Estimated by a model fitted to DFT

We ran ML-predicted r2SCAN+rVV10 on the CuZn (110)/Re-terminated ReB₂ (0001) interface (remark: this method has passed no lab check, and failed one on pairs that react) and found that its work of separation is 3.95 J/m². We ran ML-predicted r2SCAN+rVV10 on KSmS₂ (101̄4) with a Ni₃P (110) overlayer (remark: this method failed a lab check: work of separation) and found that its work of separation is 1 J/m². We ran ML-predicted r2SCAN+rVV10 on P63/mmc Hf(0001) on P4/nmm BiOF(001) (remark: this method failed a lab check: work of separation) and found that its work of separation is 2.46 J/m². When CuGaS₂ (103) with a ZnSb (010) overlayer is calculated with ML-predicted r2SCAN+rVV10, the work of separation is 0.9 J/m². We ran ML-predicted r2SCAN+rVV10 on Zn₂V₂O₇ (110) with a Ti₂GaN (0001) overlayer (remark: this method failed a lab check: work of separation) and found that its work of separation is 4.27 J/m². We ran ML-predicted r2SCAN+rVV10 on the Ta (110)/B-terminated ScB₂ (112̄1) interface (remark: this method has passed no lab check, and failed one on pairs that react) and found that its work of separation is 5.24 J/m². When Zn (0001) with a TiSi₂ (021) (Cmcm) overlayer is calculated with ML-predicted r2SCAN+rVV10, the work of separation is 1.55 J/m². When Ba₂ZnN₂ (001) with an Os (101̄0) overlayer is calculated with ML-predicted r2SCAN+rVV10 (remark: this method failed a lab check: work of separation), the work of separation is 2.87 J/m². When Pmmn Ag3Sn(100) on Pm-3m PdCu3(100) is calculated with ML-predicted r2SCAN+rVV10, the work of separation is 2.67 J/m². When Ta₅B₆ (010) with an AuZn (110) overlayer is calculated with ML-predicted r2SCAN+rVV10, the work of separation is 3.07 J/m². We ran ML-predicted r2SCAN+rVV10 on LaRh (001) with a Sn (100) overlayer and found that its work of separation is 2.12 J/m². We ran ML-predicted r2SCAN+rVV10 on Pmmn RuB2(110) on I-42d CuGaSe2(110) (remark: this method failed a lab check: work of separation) and found that its work of separation is 1.61 J/m².